Neural-network predictions for real and hypothetical materials (not simulated directly)

Task: estimate the ML-r2SCAN+rVV10 result for a (20-1)-oriented MgHBO2 surface [C2, monoclinic].
Answer: surface energy 0.66 J/m²

Task: estimate the ML-r2SCAN result for a (10-12)-oriented Ti3C2As surface [P63/mmc, hexagonal].
Answer: surface energy 1.91 J/m²

Q: What does ML-r2SCAN give for the (010) surface of Hf4Nb2O13 [Ima2]?
A: The surface energy is 1.12 J/m².

Q: What does ML-r2SCAN+rVV10 give for a (010)-oriented ThWGe2 surface [Pnma, orthorhombic]?
A: The surface energy is 1.48 J/m².